Crystal  Space group  System  Method  Remark  Result
Ca₂LaPtO₆  P2₁/c, no. 14  -  ML-r2SCAN  -  bulk modulus 130 GPa
YRh₅ on top of germanium (110)  -  -  ML-r2SCAN with HSE06 band edges  this method failed a lab check  electron barrier 0.6 eV
junction between AgTaₓSb₁₋ₓO₃ (x = 0.25) and CaZrₓTi₁₋ₓO₃ (x = 0.75), (001) orientation, at the in-plane lattice constant of BiSc₀.₇₅In₀.₂₅O₃  -  -  an ML model of a dielectric-dependent hybrid+SOC  this method failed a lab check  electron barrier from the first layer into the second 2.1 eV
Ag₂MgO₂  P3̄m1, no. 164  neutral missing O atom, O-rich regime  ML-r2SCAN  -  formation energy 2.5 eV
monolayer ZrNCl on NiTe2  -  -  ML-r2SCAN+rVV10 with HSE06 band edges  this method failed a lab check  electron barrier 0.2 eV
zirconium carbide (100) (Fm3̄m)/calcium telluride (100) (Fm3̄m)  -  -  ML-r2SCAN+rVV10 with HSE06 band edges  this method failed a lab check  electron barrier 1.3 eV
Li₃Zr₃ScGa₄NiPd₄  P1̄, no. 2  -  ML-HSE06  -  predicted band gap 0.1 eV
film of tellurium trioxide (112̄0) (R3̄c) on zinc telluride (110) (F4̄3m)  -  -  ML-r2SCAN+rVV10 with HSE06 band edges  -  valence offset (film less substrate) -3.0 eV
BaNi₃Se₄  P2, no. 3  -  ML-r2SCAN  -  mean lattice thermal conductivity with one isotope of each element at 300 K by the Boltzmann equation in r2SCAN 1.2 W/(m K)
film of SrN₂O₆ (100) (Pa3̄) on BaMg₂Sb₂ (0001) (P3̄m1)  -  -  ML-r2SCAN+rVV10 with HSE06 band edges  -  valence offset (film less substrate) -5.2 eV
beta-ZnP₂O₆  -  (010) surface plane  ML-r2SCAN+rVV10  -  surface energy 1.0 J/m²
KHgSbS₃  C2/c, no. 15  -  ML-HSE06  -  predicted band gap 2.5 eV
Pr₃Si₂  P4/mbm, no. 127  -  ML-HSE06  4f levels left out  predicted band gap 0.0 eV
melt-quenched amorphous Al-N (20 at.% N, balance Al, density 2.123 g/cm³)  -  -  ML-r2SCAN+rVV10  a learned potential made the glass  Young's modulus 111 GPa
LiAg₂PSe₄  I4̄, no. 82  (210) surface plane  an ML model of the study of adsorption in HSE06 (starting from r2SCAN's structures)  -  adsorption energy of H by HSE06 0.4 eV
Y₂Se₂Te  I4/mmm, no. 139  (001) surface plane  ML-r2SCAN  -  surface energy 0.4 J/m²